Crystal, Space group, Method, Result
InAs/ZnS heterojunction grown on GaSb(001), -, ML-HSE06 + spin-orbit coupling, estimated bandgap of ZnS 0.92 eV
"I41/amd Sn(101)/P63/mcm Sc5Si3(0001), lattice match 2", -, ML-r2SCAN+rVV10, contact potential 1.66 eV
"Fm-3m Cu(100) on R-3m HgIn(11-20), fit 3", -, ML-r2SCAN+rVV10, contact potential 0.54 eV
Hf4CuPt13Rh2Au2, P4/nmm, ML-r2SCAN, 633 nm reflectance 58.6 %